Predictions of a model fitted to DFT for possibly hypothetical materials:

tetragonal Mg2Cd2Te3Se (space group P-4m2, #115) | ML-r2SCAN | vibrational free energy (298 K): -48 meV/atom
triclinic La2TiVCrSe8 (space group P-1, #2) | ML-r2SCAN | vibrational free energy (298 K): -34 meV/atom